Estimated by a model fitted to DFT

* θ-Al2O3, diffusion of interstitial C, +4 charge state: ML-DFT-r2SCAN migration barrier 1.72 eV
* zincblende GaP, diffusion of interstitial vanadium, +1 charge state: ML-predicted DFT-r2SCAN migration barrier 1.03 eV
* ZrO2 [P42/nmc], Mo migration by the vacancy mechanism, tetragonal, on Zr's site, paired with a vacancy of Zr, charge -2: surrogate DFT-r2SCAN migration barrier 3.36 eV
* 4H-SiC, diffusion of interstitial Nb, +2 charge state: estimated DFT-HSE06 migration barrier 2.79 eV